Estimates for ideal, clean interfaces

Cu (110) on an YbIn (100) substrate
functional: estimated r²SCAN+rVV10
work of separation: 3.08 J m⁻²

YGe (010) on a Pt2Si (101) substrate
functional: estimated r²SCAN+rVV10
work of separation: 2.64 J m⁻²

Pnnm Zr2Se(010) on P-3m1 Sb2Te(0001)
functional: estimated r²SCAN+rVV10
work of separation: 1.83 J m⁻²

BaAg5 (0001) on a LuPd (100) substrate
functional: estimated r²SCAN+rVV10
work of separation: 2.38 J m⁻²

ScNiBi (110) on a Zn2SnO4 (010) [spinel (110)] substrate
functional: estimated r²SCAN+rVV10
work of separation: 2.61 J m⁻²

CoPt (101) on an In6WO12 (0001) substrate
functional: estimated r²SCAN+rVV10
remark: this method failed a lab check: work of separation
work of separation: 1.22 J m⁻²

Cmcm YGe3(001) on R-3m KHoS2(0001)
functional: estimated r²SCAN+rVV10
remark: this method failed a lab check: work of separation
work of separation: 0.29 J m⁻²

CoGe (100) on a PrMg2 (110) substrate
functional: estimated r²SCAN+rVV10
work of separation: 3.07 J m⁻²

Pt3Sn(111) on VN(110) (rock salt structure)
functional: estimated r²SCAN+rVV10
remark: this method has passed no lab check, and failed one on pairs that react
work of separation: 2.8 J m⁻²

TiRe (100) on a CdSnAs2 (100) substrate
functional: estimated r²SCAN+rVV10
remark: this method failed a lab check: work of separation
work of separation: 3.11 J m⁻²

interface between CuZn (110) and Y2SiO5 (−111)
functional: estimated r²SCAN+rVV10
remark: this method failed a lab check: a work of adhesion's change between two substrates
work of separation: 0.98 J m⁻²

Y2BiO2 (101) on a Ga (100) substrate
functional: estimated r²SCAN+rVV10
work of separation: 1.06 J m⁻²